# Machine-learning estimates for possibly hypothetical materials

Zn3AsTe2 in P4/n / ML-r²SCAN / shear modulus 16.4 GPa
Y2K2BCl5 in C2/m / ML-HSE / predicted bandgap 0.74 eV